compound	method	remark	predicted Tauc optical gap [eV]
non-crystalline Ta₀.₅₄Bi₀.₄₆O₂.₀₄	ML-r2SCAN with HSE06's shift	a learned potential made the glass; this method failed a lab check	4.02
amorphous Ge26Sb16Se31Te27	ML-r2SCAN with HSE06's shift	a learned potential made the glass; this method failed a lab check	0.85